Rough figures, taken from calculations and perturbed at random.

Method: approximate PBE0; property: (1+/0) thermodynamic transition level above the valence band edge; structure: a N interstitial (Nᵢ) in monoclinic hafnium oxide (P2₁/c, monoclinic) (remark: N_i can rearrange into a lower defect); value: 2.7 eV.
[approximate r2SCAN meta-GGA] The (1+/0) thermodynamic transition level above the valence band edge for Y on Al's site next to interstitial O in alpha-Al2O3 (R-3c) is about 0.4 eV.
Based on approximate r2SCAN meta-GGA, the (0/1-) thermodynamic transition level above the valence band edge for a B monovacancy (V_B) in BN (boron nitride) (F4̄3m, cubic) is estimated at 1.8 eV.
For an oxygen–zinc divacancy (V_O–V_Zn) in InGaZnO₄ (IGZO) (P2/m, monoclinic, ordered alloy structure), the (1+/0) thermodynamic transition level above the valence band edge at the approximate r2SCAN meta-GGA level of theory is -0.27 eV.
Approximate HSE06 hybrid DFT (1-/2-) thermodynamic transition level above the valence band edge for the Ca–Mg complex (Ca_Ga–Mg_Ga) in GaN (gallium nitride): 0.84 eV.
For reference, the approximate PBE0 (1+/0) thermodynamic transition level above the valence band edge for the Ge–Y complex (Ge_Zr–Y_Zr) in m-zirconia (remark: the host may rearrange around Ge_Zr–Y_Zr(+1)) is 0.6 eV.
Approximate r2SCAN meta-GGA puts the (3+/2+) thermodynamic transition level above the valence band edge for the N–Si complex (N_O–Si_In) in bixbyite indium oxide (Ia3̄, cubic) (remark: the host may rearrange around N_O–Si_In(+2)) at about 0.8 eV.
The approximate PBE0 number for the (0/1-) thermodynamic transition level above the valence band edge of Al on Y's site next to Hf on Y's site in cubic Y2O3 (Ia-3) is about 5.3 eV.
Approximate HSE06 hybrid DFT predicts the (3-/4-) thermodynamic transition level above the valence band edge for the C–vacancy complex (C_Si–V_Si) in 4H-silicon carbide (P6₃mc, hexagonal) (remark: C_Si–v_Si(-4) may not be converged; C_Si–v_Si can rearrange into a lower defect; at or just beyond a band edge in HSE06) to be about 2.77 eV.
Note that the approximate HSE06 hybrid DFT (1+/0) thermodynamic transition level above the valence band edge for Mg on Si's site next to N on C's site in 4H-SiC (P63mc) is -0.01 eV.
For the (1+/2-) thermodynamic transition level above the valence band edge of an oxygen–silicon divacancy (V_O–V_Si) in zircon-type hafnium silicate (remark: the host may rearrange around v_O–v_Si(+1); v_O–v_Si can rearrange into a lower defect), approximate PBE0 yields 3.11 eV.
The predicted (0/1-) thermodynamic transition level above the valence band edge for the Al–Ta complex (Al_Hf–Ta_Hf) in monoclinic hafnium oxide (P2₁/c, monoclinic), using approximate HSE06 hybrid DFT, is 5.13 eV.
Note on C on O's site next to La on Al's site in α-Al2O3 (R-3c) (remark: C_O–La_Al(+6) may not be converged; C_O–La_Al(+4) may not be converged; the host may rearrange around C_O–La_Al(+4); the host may rearrange around C_O–La_Al(+6)): (6+/4+) thermodynamic transition level above the valence band edge with approximate r2SCAN meta-GGA is about 0.59 eV.
System: La on Al's site next to Zr on Al's site in α-Al2O3 (R-3c) (remark: some electrons of La_Al–Zr_Al(-2) may be the host's own); functional: approximate HSE06 hybrid DFT; (1-/2-) thermodynamic transition level above the valence band edge: 7.4 eV.
Applied to the Lu–Si complex (Lu_Hf–Si_Hf) in m-hafnium oxide (remark: some electrons of Lu_Hf–Si_Hf(-2) may be the host's own; some electrons of Lu_Hf–Si_Hf(-3) may be the host's own), approximate HSE06 hybrid DFT gives the (2-/3-) thermodynamic transition level above the valence band edge as about 5.48 eV.
Note that the approximate r2SCAN meta-GGA (2+/1+) thermodynamic transition level above the valence band edge for the C–Mg complex (C_O–Mg_Si) in α-quartz silica (remark: C_O–Mg_Si(+2) has rearranged away from the named sites; C_O–Mg_Si(+2) may not be converged; C_O–Mg_Si(+1) may not be converged) is about 2.22 eV.
